Values estimated by a neural network for known or invented materials

When orthorhombic AgBaTe2O7 (space group Ama2, no. 40) is calculated with ML-DFT (r2SCAN), the mean linear CTE at 300 K is 9.7 ×10⁻⁶ K⁻¹.